LaPt2P in P6222; ML-r²SCAN; free-carrier plasma frequency: 2.5 eV
FRu2Al9 in P6/mmm, F vacancy hopping, path: the easiest; ML-r2SCAN on a learned potential's paths; migration barrier Em: 1.9 eV
Cr2NbAl in P4/mmm; ML-PBEsol+SOC; intrinsic resistivity at 300 K: 40 μΩ-cm
AlGaSb2 (001) contacted by MgRh; ML-r2SCAN with HSE06 band edges (remark: this method failed a lab check); n-type SBH: 0.5 eV